Estimated by a model fitted to DFT

1. platinum(100)/indium(110): surrogate r2SCAN+rVV10 work of separation 3.83 J/m2
2. Pm-3m TlCl(100) on Fd-3m Si(100): surrogate r2SCAN+rVV10 work of separation 0.55 J/m2
3. beryllium(0001) on dinickel boride (101): surrogate r2SCAN+rVV10 (remark: this method has passed no lab check, and failed one on pairs that react) work of separation 4.23 J/m2
4. PdHg(111)/vanadium tetrasulfide (11-1): surrogate r2SCAN+rVV10 (remark: this method failed a lab check: work of separation) work of separation 0.88 J/m2
5. zinc germanium arsenide (110)/aluminum phosphide (110): surrogate r2SCAN+rVV10 work of separation 1.94 J/m2
6. SrZn2As2(0001)/RbYS2(0001): surrogate r2SCAN+rVV10 work of separation 0.27 J/m2
7. zirconium nitride (100)/terbium monotelluride (100): surrogate r2SCAN+rVV10 work of separation 1.04 J/m2
8. titanium hydride (101)/Pt6Si5(001): surrogate r2SCAN+rVV10 work of separation 2.39 J/m2
9. aluminum nitride (11-20)/silicon carbide (110) [F-43m]: surrogate r2SCAN+rVV10 work of separation 2.96 J/m2
10. Ti2Se(010)/titanium nitride (100): surrogate r2SCAN+rVV10 work of separation 1.92 J/m2
11. germanium(111)/disilicon dinitride oxide (110): surrogate r2SCAN+rVV10 work of separation 1.38 J/m2
12. P63/mmc Mo2GaC(0001) on P21/c Sr2B2O5(001): surrogate r2SCAN+rVV10 (remark: this method failed a lab check: work of separation) work of separation 1.35 J/m2